Rough figures, taken from calculations and perturbed at random

* m-hafnium(IV) oxide, In at the Hf position adjacent to F at the O position (In_{Hf}–F_{O}): approximate HSE06 transition level above valence band (+1/0) 0.08 eV
* 3C-carborundum (F-43m, #216), interstitial Co diffusion, q = +1, unpaired electrons: 2: approximate HSE06 migration barrier (in all three dimensions) 2.52 eV
* low quartz (silicon(IV) oxide), Ge at the Si position adjacent to Ga at the Si position (Ge_{Si}–Ga_{Si}): approximate HSE06 binding energy (positive if they attract) (Ga_Si(+1) + Ge_Si(0) → Ga_Si–Ge_Si(+1)) -0.15 eV
* elemental silicon-I, O interstitial defect adjacent to a N interstitial defect (Oᵢ–Nᵢ): approximate HSE06 binding energy (positive if they attract) (Fermi level at the valence band's top) 2.03 eV
* alpha-Al2O3 (R-3c), Ge on Al's site next to Ti on Al's site: approximate HSE06 binding energy (positive if they attract) (Fermi level at mid-gap) -0.17 eV
* wurtzite aluminium nitride (P6₃mc, #186), interstitial Fe diffusion, q = 0, unpaired electrons: 2: approximate r2SCAN (remark: 2 of the search's elastic bands or relaxations gave no result, which could hide a lower path) migration barrier (within the (0 0 1) plane) 0.58 eV